Surrogate-model predictions

Task: estimate the estimated r2SCAN+rVV10 result for CuAu3(110) on Sn(101).
Answer: work of separation 1.92 J/m²

Q: What does estimated r2SCAN+rVV10 give for Ta(110) on ZrTe5(021)?
A: The work of separation is 2.26 J/m².

Q: What does estimated r2SCAN+rVV10 give for Zr5Te4(110) on NbIr(101)?
A: The work of separation is 1.95 J/m².

Task: estimate the estimated r2SCAN+rVV10 result for F-43m NiMnSb(100) on P-3m1 Nd2O2S(0001) (remark: this method failed a lab check: work of separation).
Answer: work of separation 1.51 J/m²

Task: estimate the estimated r2SCAN+rVV10 result for Mo(110) on Nb2Se(100).
Answer: work of separation 3.12 J/m²

Q: What does estimated r2SCAN+rVV10 give for Co2FeSi(111) on Cu3Al(100)?
A: The work of separation is 3.56 J/m².

Q: What does estimated r2SCAN+rVV10 give for FeSi(110) on ThSe2(101)?
A: The work of separation is 1.15 J/m².

Q: What does estimated r2SCAN+rVV10 give for YPd3(100) on CsPbCl3(100) (remark: this method failed a lab check: work of separation)?
A: The work of separation is 1.45 J/m².

Q: What does estimated r2SCAN+rVV10 give for CuAl2(101) on PtGe(001)?
A: The work of separation is 2.43 J/m².

Task: estimate the estimated r2SCAN+rVV10 result for MoP(0001) on ZnTe(110) (remark: this method failed a lab check: work of separation).
Answer: work of separation 2.44 J/m²

Q: What does estimated r2SCAN+rVV10 give for Ta2AlC(0001) on InS(101) (remark: this method failed a lab check: work of separation)?
A: The work of separation is 3.04 J/m².

Q: What does estimated r2SCAN+rVV10 give for I4/mmm Pt2Si(101) on Pm-3m Cu3Au(111)?
A: The work of separation is 2.7 J/m².

Q: What does estimated r2SCAN+rVV10 give for Fm-3m Au(110) on Fm-3m Co(111)?
A: The work of separation is 2.85 J/m².

Task: estimate the estimated r2SCAN+rVV10 result for Cu2CdGeSe4(103) on Ba3P2O8(01-15).
Answer: work of separation 0.73 J/m²

Task: estimate the estimated r2SCAN+rVV10 result for RuAl(110) on MgCl2(0001) (remark: this method failed a lab check: work of separation).
Answer: work of separation 0.26 J/m²

Task: estimate the estimated r2SCAN+rVV10 result for WSi2(110) on FeGa3(111) (remark: this method failed a lab check: work of separation).
Answer: work of separation 2.63 J/m²

Q: What does estimated r2SCAN+rVV10 give for NbGa3(001) on TlAgTe(100) (remark: this method failed a lab check: work of separation)?
A: The work of separation is 1.11 J/m².

Task: estimate the estimated r2SCAN+rVV10 result for CoGe2(110) on Na(110).
Answer: work of separation 1.4 J/m²

Q: What does estimated r2SCAN+rVV10 give for Mo3Te4(10-11) on HfN(100)?
A: The work of separation is 1.59 J/m².

Task: estimate the estimated r2SCAN+rVV10 result for the PbF2(110) (fluorite type)/Na(110) interface (remark: this method failed a lab check: a work of adhesion's change between two substrates).
Answer: work of separation 0.6 J/m²

Q: What does estimated r2SCAN+rVV10 give for Au(111) on Li3PO4(110) (lithiophosphate structure) (remark: this method failed a lab check: a work of adhesion's change between two substrates)?
A: The work of separation is 0.48 J/m².

Task: estimate the estimated r2SCAN+rVV10 result for Pd13Te3(111) on TbMg(111).
Answer: work of separation 3.91 J/m²

Task: estimate the estimated r2SCAN+rVV10 result for Ag2F(10-10) on FeRh(100).
Answer: work of separation 3.22 J/m²

Task: estimate the estimated r2SCAN+rVV10 result for P63/mmc Ti(10-10) on Fm-3m BaSe(100) (remark: this method failed a lab check: work of separation).
Answer: work of separation 1.57 J/m²